Surrogate-model predictions

* c-boron nitride, C-Na pair (C_N–Na_B): ML-predicted HSE06 (remark: shallow levels aren't counted) trap level Et − Ev (-2/-3) 4.08 eV
* bixbyite indium oxide, Se-vacancy pair (Se_O–V_O): ML-estimated HSE06 (remark: shallow levels aren't counted) trap level Et − Ev (+6/+4) 0.12 eV
* beta-silicon nitride (P63/m, #176), P-Re pair (P_Si–Re_Si): surrogate HSE06 (remark: shallow levels aren't counted) trap level Et − Ev (-3/-4) 5.52 eV
* diamond-cubic Ge (Fd-3m), Si on Ge's site next to vanadium (V, which isn't a vacancy) on Ge's site: ML-HSE06 (remark: shallow levels aren't counted) trap level Et − Ev (+1/-1) 0.4 eV
* monoclinic hafnium oxide, B-Sr pair (B_Hf–Sr_Hf): ML-HSE06 (remark: shallow levels aren't counted) trap level Et − Ev (0/-1) 0.85 eV
* monoclinic HZO (Pc, #7), Zn-Cr pair (Zn_Zr–Cr_i), ordered alloy phase: ML-HSE06 (remark: shallow levels aren't counted) trap level Et − Ev (+1/0) 2.68 eV
* 2H-molybdenum disulfide, C-Si pair (C_S–Si_Mo): ML-estimated HSE06 (remark: shallow levels aren't counted) trap level Et − Ev (-1/-2) 0.95 eV
* Si2N2O (Cmc21), Mg on Si's site next to Ti on Si's site: estimated HSE06 (remark: shallow levels aren't counted) trap level Et − Ev (0/-1) 1.55 eV
* zinc-blende GaAs (F-43m), As on Ga's site next to interstitial Fe: ML-estimated HSE06 (remark: shallow levels aren't counted) trap level Et − Ev (+1/0) 0.71 eV
* baddeleyite (zirconia), Li-N pair (Li_Zr–N_O): ML-HSE06 (remark: shallow levels aren't counted) trap level Et − Ev (-2/-4) 2.88 eV
* corundum (alumina), Li-Li pair (Li_Al–Li_Al): ML-estimated HSE06 (remark: shallow levels aren't counted) trap level Et − Ev (0/-1) 1.51 eV
* wurtzite AlN (P63mc), Fe on Al's site next to Mn on Al's site: ML-predicted HSE06 (remark: shallow levels aren't counted) trap level Et − Ev (-1/-2) 4.06 eV